Surrogate-model predictions

Crystal, Theory, Work of separation [J/m²]
C2/c MgGeO3(110) on C2/m Ga4GeO8(20-1), estimated r2SCAN+rVV10, 0.81
P-3m1 SiTe2(01-11) on P-3m1 PtSe2(0001), estimated r2SCAN+rVV10, 0.26